Machine-learning estimates for materials that may not exist (not simulated directly)

[ML-HSE06] Mn2O7 in Cmc21: predicted bandgap energy = 2.2 eV
[ML-r2SCAN with HSE06 band edges] CaSc2TiO6 in R3, Nb on Ti's site (remark: further charges may be stable): (+1/0) thermodynamic transition level above the valence band edge = 4.3 eV
[ML-r2SCAN] amorphous SiO2/HfO2 gate stack with 75% Ir–25% Ce oxide dipole layer (remark: a learned potential made the glass; this method failed a lab check; the HfO2 is largely crystalline): threshold voltage shift ΔVth = -0.41 V
[ML-r2SCAN] K2Sb4O11 in Pmma, orthorhombic: lattice contribution to the thermal conductivity at 300 K (directional average, single isotope per element, r2SCAN + BTE) = 1.6 W/m-K
[ML-r2SCAN] potassium nickel uranium selenide (K2Ni2USe4) in P-1, triclinic, single K ↔ U site swap, charge: 0: energy cost of swapping two nearby atoms = 2.1 eV
[ML-HSE06] silver lanthanum selenide (AgLaSe2) in I-42d, tetragonal, (102) surface plane, from the bulk band edges: VBM depth below vacuum = 5.5 eV
[ML-r2SCAN] Cu8Ir4S15O5 in P-1, triclinic: predicted bandgap energy = 0.0 eV
[ML-r2SCAN+rVV10] amorphous Co21S44Sb35 (remark: a learned potential made the glass): Young modulus = 38 GPa